Machine-learning estimates, not calculations

At the ML-DFT-r2SCAN level, interstitial vanadium diffusion in tetragonal zirconium dioxide [P4$_2$/nmc] (q = +5) shows a migration barrier of 2.43 eV. According to surrogate DFT-HSE06, a pair made of the lithium interstitial and gallium-site silicon ($\mathrm{Li_{i}}$–$\mathrm{Si_{Ga}}$) in beta-gallium(III) oxide [C2/m] has a binding energy E$_b$ for $\mathrm{Si_{Ga}}^{+}$ + $\mathrm{Li_{i}}^{+}$ -> ($\mathrm{Si_{Ga}}$–$\mathrm{Li_{i}}$)$^{2+}$ (positive if bound) of -0.36 eV. According to ML-estimated DFT-HSE06, Al on Hf's site next to Sr on Hf's site in HfO2 [Pca21] has a binding energy E$_b$ for Fermi energy at mid-gap (positive if bound) of 0.11 eV. According to ML-estimated DFT-HSE06, a substitutional manganese impurity at the carbon site paired with the lithium interstitial in 4H-silicon carbide [P6_3mc, No. 186] (remark: shallow levels aren't counted) has a (2+/+) charge transition level above the VBM of 1.05 eV.